Calculated results with some random noise added

Within approximate DFT-HSE06, Ca on Al's site next to O on N's site in wurtzite AlN in P63mc is found to have a trap level Et − Ev (1+/0) of 0.31 eV. Within approximate DFT-HSE06, a complex of a Ca substitutional on Hf and a C substitutional on O in monoclinic HfO₂ in P2₁/c is found to have a trap level Et − Ev (3−/4−) of 3.81 eV. Interstitial Zn diffusion in bulk 2H-WSe₂ in P6₃/mmc (2+ charge state) was studied in approximate DFT-r2SCAN, where its 2D migration barrier in the (0 0 1) plane equals 0.49 eV. A La substitutional on Zr in monoclinic ZrO₂ in P2₁/c was studied in approximate DFT-HSE06, where its trap level Et − Ev (0/1−) equals 0.59 eV. Within approximate DFT-HSE06, C on O's site next to interstitial Na in alpha-quartz SiO2 in P3221 is found to have a trap depth Ec − Et (0/1−) of 3.04 eV. Within approximate DFT-HSE06, a complex of O on a lattice site and O on a lattice site in cubic diamond (C) is found to have a trap level Et − Ev (1−/2−) of 4.64 eV. A complex of H in an interstitial position and a B substitutional on C in 4H-SiC was studied in approximate DFT-HSE06, where its E_bind for Fermi energy at the valence band edge (energy released on pairing) equals 0.92 eV. Within approximate DFT-HSE06, a complex of an O monovacancy and a Na substitutional on Zn in wurtzite ZnO in P6₃mc (remark: a level of Na_Zn may be missing) is found to have an E_bind for Na_Zn′ + V_O× → (Na_Zn–V_O)′ (energy released on pairing) of 0.58 eV. F on O's site next to Li on Be's site in wurtzite BeO in P63mc was studied in approximate DFT-HSE06, where its E_bind for F_O• + Li_Be′ → (F_O–Li_Be)× (energy released on pairing) equals 1.5 eV. A complex of a Zr substitutional on La and an Y substitutional on La in hexagonal La₂O₃ was studied in approximate DFT-HSE06 (remark: a level of Zr_La(0) may be missing), where its E_bind for neutral defects (energy released on pairing) equals 0.41 eV. Within approximate DFT-HSE06, a complex of Sn on a lattice site and Bi on a lattice site in c-Si is found to have an E_bind for Fermi energy at the valence band edge (energy released on pairing) of 0.08 eV. Within approximate DFT-HSE06, a complex of an Y substitutional on Ge and an Y substitutional on Ge in alpha-quartz GeO₂ in P3₁21 (remark: Y_Ge can rearrange into a lower defect) is found to have an E_bind for neutral defects (energy released on pairing) of 3.1 eV.